Surrogate-model predictions

With ML-r2SCAN+rVV10, we obtain for Pm-3m ScPd3(100) on Ccce AuSn4(010) a work of separation of 2.71 J/m². Calculations on cubic Mo3Ge(111)/W(111) (Pm-3n) with ML-r2SCAN+rVV10 yield a work of separation of 6.15 J/m². Calculations on cubic Ta(100)/tetragonal MnF2(100) with ML-r2SCAN+rVV10 (remark: this method failed a lab check: work of separation) yield a work of separation of 2.16 J/m². With ML-r2SCAN+rVV10, we obtain for orthorhombic ScSi(010)/cubic BaO(100) (remark: this method failed a lab check: work of separation) a work of separation of 1.18 J/m². With ML-r2SCAN+rVV10, we obtain for tetragonal Sn(110)/cubic Rb2O(111) (remark: this method failed a lab check: work of separation) a work of separation of 0.45 J/m². With ML-r2SCAN+rVV10, we obtain for Fd-3m HfMo2(110) on Pca21 ZrO2(110) (remark: this method failed a lab check: work of separation) a work of separation of 3.04 J/m². Calculations on orthorhombic ZnGeN2(010)/rhombohedral Fe2O3(01-12) with ML-r2SCAN+rVV10 yield a work of separation of 2.73 J/m². With ML-r2SCAN+rVV10, we obtain for P63/mmc MoTe2(0001) on Cmcm SnSe(010) a work of separation of 0.4 J/m². With ML-r2SCAN+rVV10, we obtain for orthorhombic Zr3AlN(001)/hexagonal MgMoN2(0001) (remark: this method failed a lab check: work of separation) a work of separation of 1.84 J/m². Calculations on cubic HoS(100)/cubic NdPt2(111) with ML-r2SCAN+rVV10 yield a work of separation of 1.99 J/m². With ML-r2SCAN+rVV10, we obtain for Au(001) on top of B-terminated ReB2(0001) (remark: this method has passed no lab check, and failed one on pairs that react) a work of separation of 1.78 J/m². Calculations on Y(0001) on Si2N2O(010) (sinoite structure) with ML-r2SCAN+rVV10 (remark: this method failed its lab check) yield a work of separation of 2.87 J/m².